Estimates for ideal, clean interfaces

compound; method; remark; W_sep [J m-2]
Pd (110) [Fm3̄m] on top of MgO₂H₂ (0001) [P3̄m1]; ML-predicted r²SCAN+rVV10; this method failed a lab check: work of separation; 0.64
I4/mmm Y2BiO2(103) on I4/mmm NbGa3(112); ML-predicted r²SCAN+rVV10; -; 1.42
La (001)/B-terminated Mo₂B (001) interface; ML-predicted r²SCAN+rVV10; this method has passed no lab check, and failed one on pairs that react; 2.94
AlN (0001)A [P6₃mc] on top of Rb₂TeCl₆ (111) [Fm3̄m]; ML-predicted r²SCAN+rVV10; -; 0.46
P63/mmc Cd(10-11) on Immm RbO(011); ML-predicted r²SCAN+rVV10; this method failed a lab check: work of separation; 0.43
CuS (0001) [P6₃/mmc] on top of RbSmO₂ (0001) [R3̄m]; ML-predicted r²SCAN+rVV10; this method failed a lab check: work of separation; 0.82
ScSb (100) [Fm3̄m] on top of NbGe₂ (101̄0) [P6₂22]; ML-predicted r²SCAN+rVV10; -; 1.54
LaRh₂ (110) [Fd3̄m] on top of LaMg₃ (100) [Fm3̄m]; ML-predicted r²SCAN+rVV10; -; 2.88
Cu₃Au (111)/HfC (110) interface; ML-predicted r²SCAN+rVV10; this method has passed no lab check, and failed one on pairs that react; 3.64
NbN (101̄1) [P6̄m2] on top of Ti₂GaN (0001) [P6₃/mmc]; ML-predicted r²SCAN+rVV10; -; 3.96
LaScO₃ (100) [Pnma] on top of HgCdTe₂ (100) [P4̄m2] [zincblende (110)]; ML-predicted r²SCAN+rVV10; -; 0.49
P4/mmm FePt(001) on Cmcm BaPd(010); ML-predicted r²SCAN+rVV10; -; 1.94
HfGe₂ (010) [Cmcm] on top of HfSi (110) [Pnma]; ML-predicted r²SCAN+rVV10; -; 2.59
SrRuO₃ (010) [Pnma] on top of ThTe (110) [Pm3̄m]; ML-predicted r²SCAN+rVV10; -; 4.52
VP (101̄0) [P6₃/mmc] on top of Nd₂O₂Te (103) [I4/mmm]; ML-predicted r²SCAN+rVV10; this method failed a lab check: work of separation; 0.74
R32 Ni3Se2(10-11) on Fm-3m Pt(110); ML-predicted r²SCAN+rVV10; -; 2.45
TiAl₃ (001) [I4/mmm] on top of Hf₂Si (211) [I4/mcm]; ML-predicted r²SCAN+rVV10; -; 3.42
Ag₃Sn (001) [Pmmn] on top of TaP (101) [I4₁md]; ML-predicted r²SCAN+rVV10; -; 2
TaIr₃ (100) [Pm3̄m] on top of In (001) [I4/mmm]; ML-predicted r²SCAN+rVV10; -; 3.02
Zr₅Te₄ (100) [I4/m] on top of ZrSi (010) [Cmcm]; ML-predicted r²SCAN+rVV10; -; 1.06
PbS (100) [Fm3̄m] on top of Ba₂ZnAs₂ (010) [Ibam]; ML-predicted r²SCAN+rVV10; -; 0.75
HgIn (011̄2) [R3̄m] on top of PbTi₃O₇ (001) [P2₁/m]; ML-predicted r²SCAN+rVV10; this method failed a lab check: work of separation; 0.69
Li (110)/anatase-type TiO₂ (001) interface; ML-predicted r²SCAN+rVV10; this method failed a lab check: a work of adhesion's change between two substrates; 2.16
Fd-3m ZnAl2O4(110) on Fd-3m ZnCr2O4(110); ML-predicted r²SCAN+rVV10; -; 4.42
LaMg₃ (100) [Fm3̄m] on top of Tc (101̄0) [P6₃/mmc]; ML-predicted r²SCAN+rVV10; -; 2.85
Cu (111) [Fm3̄m] on top of TiGa₃ (001) [I4/mmm]; ML-predicted r²SCAN+rVV10; -; 3.07
Nb₂C (011) [Pnma] on top of Ti₃AlC (110) [Pm3̄m]; ML-predicted r²SCAN+rVV10; -; 3.71
Pt₃Sn (111)/MoSi₂ (101) interface; ML-predicted r²SCAN+rVV10; this method has passed no lab check, and failed one on pairs that react; 3.34
V₃Sb (110) [Pm3̄n] on top of W (110) [Im3̄m]; ML-predicted r²SCAN+rVV10; -; 6.04
ScB₂ (112̄0) [P6/mmm] on top of TaP (103) [I4₁md]; ML-predicted r²SCAN+rVV10; -; 2.81
Fm-3m HfC(100) on Fd-3m LiZn(100); ML-predicted r²SCAN+rVV10; -; 1.68
BaMg₂Bi₂ (0001) [P3̄m1] on top of ZnTe (111)B [F4̄3m]; ML-predicted r²SCAN+rVV10; -; 0.71